These calculated values have been blurred a little, so none is exact.

Approximate HSE06 predicts the association energy (isolated defects minus complex) for neutral defects for a silicon substitutional on indium neighboring a nitrogen substitutional on oxygen in bixbyite diindium trioxide (Ia-3) to be about 1.41 eV.
In this work, the metastable trap level Et − Ev (6-/5-) for a tungsten substitutional on hafnium neighboring a gallium substitutional on hafnium in ordered Hf0.5Zr0.5O2 (Pc, an ordered alloy) (remark: a level of Ga_Hf–W_Hf may be missing) at the approximate HSE06 level is about 5.3 eV.
For a hydrogen interstitial defect neighboring the oxygen vacancy in B1 magnesium monoxide (remark: the atom fills the vacancy), the approximate r2SCAN trap level Et − Ev (1+/3+) is about -0.6 eV.
The entry for vacancy-assisted diffusion of substitutional niobium on nickel sites in fcc nickel (Fm-3m) records the approximate r2SCAN solute-vacancy binding energy (positive when binding is favorable) as 0.2 eV.
Next is Fm-3m TaC(100) on Pnma BaH2(011) (remark: this method failed a lab check: a barrier's change between two metals on one substrate), where approximate r2SCAN+rVV10 with HSE06 band edges puts the Ec − EF at the interface at about 0.67 eV.
The approximate r2SCAN functional places the free energy of grain boundary segregation for Re in Ta at 700 K at -0.1 eV.
Using approximate HSE06, we find that the trap level Et − Ev (0/1+) for Cu on Zn's site next to a vacancy of Zn in wurtzite ZnO (P63mc) is about 0.17 eV.
The approximate PBE0 value of the trap level Et − Ev (2+/4+) for N on O's site in beta-Ga2O3 (C2/m) is about 0.94 eV.
When Sn replacing Al or Ga at the interface of AlAs grown on GaAs(001) (1.56×10¹⁴ per cm²) is treated with approximate HSE06, the segregation energy E_seg from the AlAs interior is about 0.1 eV.
In the approximate r2SCAN description of the oxygen vacancy neighboring an yttrium substitutional on hafnium in o-hafnium(IV) oxide (Pca21), the association energy (isolated defects minus complex) for (Y_Hf-V_O)′ formed from Y_Hf′ + V_O^{×} is -0.24 eV.
For a nitrogen substitutional on oxygen neighboring a fluorine substitutional on oxygen in ordered Hf0.5Zr0.5O2 (Pc, an ordered alloy), approximate PBE0 gives the trap level Et − Ev (1-/0) as about 6.4 eV.
